Surrogate-model predictions for real and hypothetical materials (not simulated directly).

| Crystal | Symmetry | Method | Spin-splitting energy ΔE (CB) [meV] |
|---|---|---|---|
| Ag₂F₂O₆Se₂Zr | Cmce, No. 64 | ML-r2SCAN + SOC | 0 |
| GeNTe | Cm | ML-r2SCAN + SOC | 14 |
| Sr12Te6WN5Cl3 | P1 | ML-r2SCAN + SOC | 0 |
| InKP₂Po₆ | Fdd2, No. 43 | ML-r2SCAN + SOC | 72 |
| Br₆CdK₂Sn | R3, No. 146 | ML-r2SCAN + SOC | 0 |
| K2CaPbSe4 | P2/m | ML-r2SCAN + SOC | 0 |
| HfMg₁₆O₃₂Si₇ | P4̄3m, No. 215 | ML-r2SCAN + SOC | 0 |
| TlSbTeO6 | Imma | ML-r2SCAN + SOC | 0 |
| ClCs₄H₂I | P2/m, No. 10 | ML-r2SCAN + SOC | 0 |
| CdAgHoO3 | P21/m | ML-r2SCAN + SOC | 0 |
| SrPbYTaO6 | P-1 | ML-r2SCAN + SOC | 0 |
| AsGaO₅Ti | P1̄, No. 2 | ML-r2SCAN + SOC | 0 |
| C₆Sc₇Y | Pnnm, No. 58 | ML-r2SCAN + SOC | 0 |
| CeO₆Rb₂Te | Fm3̄m, No. 225 | ML-r2SCAN + SOC | 0 |
| Ag₂AlEr₂NaS₆ | I4̄, No. 82 | ML-r2SCAN + SOC | 0 |
| AgH₁₂Ir₂Na₂Zn | Pm, No. 6 | ML-r2SCAN + SOC | 5 |
| Br₆Cs₂NaSb | Fm3̄m, No. 225 | ML-r2SCAN + SOC | 0 |
| BrCl₃H₂K₂ | P3m1, No. 156 | ML-r2SCAN + SOC | 0 |
| O₂SZn₃ | Cmc2₁, No. 36 | ML-r2SCAN + SOC | 0 |
| C₃H₁₀HgI₃N | P2₁/c, No. 14 | ML-r2SCAN + SOC | 0 |
| Bi₄H₁₂O₃Se₉ | P1̄, No. 2 | ML-r2SCAN + SOC | 0 |
| Cd₂Na₂O₁₄P₄Sr | P2₁, No. 4 | ML-r2SCAN + SOC | 0 |
| AsFNaO₄Tl | C2/c, No. 15 | ML-r2SCAN + SOC | 0 |
| P₂S₇Te₄Tl₄ | R3̄m, No. 166 | ML-r2SCAN + SOC | 0 |